crystal, symmetry, case, method, remark, result
monoclinic Cu10Al11SiO23F, Pm, -, ML-HSE06, -, clamped-ion dielectric permittivity ε(∞) 3.80
tetragonal KSr2Si2OsO9, P4mm, -, ML-r2SCAN+U, -, K0 159 GPa
BeMgSn2As4, I-42m, (102) surface, ML-r2SCAN+rVV10, -, surface energy per unit area 0.88 J m⁻²
W3Mo9Ge4, Pm, -, ML-r2SCAN, -, K0 254 GPa
ZrTeSeO5, P3, -, ML-r2SCAN+rVV10, -, predicted band gap 3.20 eV
tetragonal BiInO4, I-4m2, -, ML-HSE06, -, predicted band gap 0.93 eV
film of Tc(10-11) on Y2S3(10-1), -, -, ML-r2SCAN+rVV10 with HSE06 band edges, this method failed a lab check, n-type barrier height 0.23 eV
orthorhombic La2Au5Ge4, Fmmm, -, ML-r2SCAN, -, heat of formation -0.48 eV atom⁻¹